Properties predicted by machine learning for known or invented materials.

With ML-DFT (r2SCAN), we obtain for K6Ba6ZrNb2O24 (space group P21) a total (electronic + ionic) dielectric constant of 14.5.

Calculations on hexagonal Nb7W (space group P-6m2) with ML-DFT (r2SCAN) yield an intrinsic resistivity at 300 K of 17.3 μΩ-cm.

With ML-rev-vdW-DF2, we obtain for monoclinic EuMnOTe2 (space group C2/m) a formation enthalpy of -1.33 eV per atom.

With ML-DFT (r2SCAN), we obtain for the neutral Cd vacancy (VCd) in tetragonal ordered Hg0.2Cd0.8S (space group I-4) (Cd-rich regime) an energy of formation of 3.94 eV.

Calculations on V2Cd2HgCl2O7 (space group C2/m) with ML-DFT (r2SCAN) (remark: without LO-TO splitting) yield an ω_max(Γ) of 926 1/cm.

With ML-r2SCAN+rVV10 with HSE06 band edges, we obtain for Na2PtO2(001)/InP(110) a hole barrier from Na2PtO2 into InP of 0.62 eV.

With ML-r2SCAN with HSE06's shift, we obtain for non-crystalline Se-As-In (33 at.% As and 2 at.% In, balance Se) (remark: a learned potential made the glass; this method failed a lab check) a predicted optical band gap (Tauc) of 1.55 eV.

Calculations on Sr substituting for Ag (SrAg) in monoclinic Ag2Al2Se3Te (space group C2) (under the most favorable growth conditions for the defect) with ML-r2SCAN+rVV10 with HSE06 band edges (remark: further charges may be stable) yield a defect formation energy E^f for a mid-gap Fermi level of 1.51 eV.

With an ML model of the study of adsorption in HSE06 (starting from r2SCAN+rVV10's structures), we obtain for the (010) surface of Pa2NHTe2 (space group Ibam) a HSE06 adsorption energy of CO of -0.66 eV.

With ML-r2SCAN with HSE06 band edges, we obtain for Ir2P/SiGe(100) (remark: this method failed a lab check) an electron Schottky barrier of 0.69 eV.

Calculations on a GaAs/In0.375Ga0.625As heterostructure on GaAs0.125P0.875(001) with ML-HSE06+SOC (remark: this method failed a lab check) yield a hole barrier from GaAs into In0.375Ga0.625As of -0.16 eV.

Calculations on a-ZrO2 covered by CoIn with ML-DFT (r2SCAN) (remark: a learned potential made the glass) yield a W_sep (unrelaxed) of 0.42 J/m2.